# Properties predicted by machine learning for real and hypothetical materials

We ran ML-hybrid DFT (HSE06) on GaLa$_{2}$P$_{4}$Pt$_{3}$ in P-4m2, no. 115 and found that its predicted band gap is 0.00 eV.

When Im-3m Na(110) on Pnma Ca2Ge(001) is calculated with ML-r²SCAN+rVV10 with HSE06 band edges (remark: this method failed a lab check), the electron barrier is 0.47 eV.

When Be$_{\mathrm{Al}}$ in aluminium orthovanadate in P-1, no. 2 is calculated with ML-DD-RSH-CAM (remark: further charges may be stable), the transition level above valence band (0/-1) is 2.27 eV.

When Se$_{\mathrm{Te}}$ in BaCaTe$_{4}$ in P4/nbm, no. 125 (optimal growth conditions for forming the defect) is calculated with ML-r²SCAN+rVV10 with HSE06 band edges (remark: further charges may be stable), the formation energy with Fermi level in mid gap is 0.32 eV.

When GaS$_{2}$Y in R-3m, no. 166 is calculated with ML-DD-r²SCANH with spin-orbit coupling, the predicted band gap is 1.79 eV.

We ran an ML model of a dielectric-dependent hybrid + SOC on the interface of β-(Al$_{0.75}$Ga$_{0.25}$)$_{2}$O$_{3}$ with β-Al$_{0.5}$In$_{0.25}$Ga$_{1.25}$O$_{3}$, (010) orientation, at the in-plane lattice constant of β-In$_{0.25}$Ga$_{1.75}$O$_{3}$ (remark: this method failed a lab check) and found that its electron barrier from the first layer into the second is -1.15 eV.

We ran ML-r²SCAN+rVV10 on cubic gallium antimonide (110) covered by bcc sodium(110) (remark: this method failed a lab check) and found that its work of separation is 0.95 J/m².

We ran ML-r²SCAN+rVV10 on Hf$_{2}$MnO$_{8}$ in C2/m, no. 12 and found that its predicted band gap is 1.37 eV.